Estimated by a model fitted to DFT

| crystal | space group | case | functional | result |
|---|---|---|---|---|
| 4H-SiC | - | Cl_C substitution next to O at a C site | surrogate HSE06 | reaction energy gain for Cl_C(-1) + O_C(0) → Cl_C–O_C(-1) 1.23 eV |
| alpha-SnO | - | complex of Te on the O site and a V_O vacancy | ML-HSE06 | complex binding energy with E_F at mid-gap 0.6 eV |
| Hf0.5Zr0.5O2 in hafnia's polar orthorhombic form, with Hf and Zr in alternate (001) planes | - | lanthanum replacing a hafnium atom paired with titanium at a zirconium site | ML-predicted HSE06 | binding energy evaluated at the host's own trapped hole's level 0.13 eV |
| quartz (SiO2) | P3221 | one Fe atom in an interstitial position and an extra K atom between lattice sites side by side | estimated HSE06 | binding energy when E_F lies at the conduction band's bottom 0.73 eV |
| wurtzite BeO | P63mc | complex of As at an O site and substitutional La on the Be sublattice | ML-predicted HSE06 | binding energy of the +1 complex 0.88 eV |
| zinc-blende GaP | - | Ti on Ga's site next to Zr on Ga's site | surrogate HSE06 | binding energy (positive if they attract) (Ti_Ga(0) + Zr_Ga(+1) → Ti_Ga–Zr_Ga(+1)) 0.17 eV |
| wurtzite AlN | - | Cl on the N site beside As substituting for Al | surrogate HSE06 | energy lowering upon pairing, As_Al(+2) + Cl_N(+2) → As_Al–Cl_N(+4) -2.07 eV |
| monoclinic ZrO2 | P21/c | As on O's site next to interstitial F | surrogate HSE06 | Fermi-level-dependent binding energy at mid-gap 1.19 eV |
| alpha-Al2O3 | R-3c | complex of F substituting for O and a Fe_Al substitution | ML-estimated HSE06 | complex binding energy with E_F at mid-gap 0.65 eV |
| alpha-quartz GeO2 | P3121 | I at an O site paired with P on the Ge site | estimated HSE06 | neutral-state association energy 2.06 eV |
| zinc-blende GaAs | - | first-neighbour pair formed by Be on the Ga sublattice and the As interstitial | ML-predicted HSE06 | E_B (neutral) 1.66 eV |
| diamond cubic Si | - | single Pt atom replacing Si in the first coordination shell of the Co interstitial | ML-predicted HSE06 | binding energy when E_F lies at mid-gap 0.72 eV |
| zinc-blende InP | F-43m | As_In-K_i pair | estimated HSE06 | binding energy for E_F pinned at mid-gap 0.2 eV |
| HfO2 | Pca21 | interstitial Co next to interstitial vanadium (V, which isn't a vacancy) | surrogate HSE06 | binding energy E_b (Coᵢ⁺ + vanadiumᵢ⁰ → (Coᵢ-vanadiumᵢ)⁺, isolated defects minus complex) 0.47 eV |
| diamond | - | B-on-C substitution immediately neighbouring interstitial H | estimated HSE06 | binding energy (positive if they attract) (Fermi level at the conduction band's bottom) -1.33 eV |
| wurtzite GaN | - | Mn substituting for Ga immediately neighbouring Ge substituting for Ga | estimated HSE06 | binding energy (positive if they attract) (between neutral defects) 2.12 eV |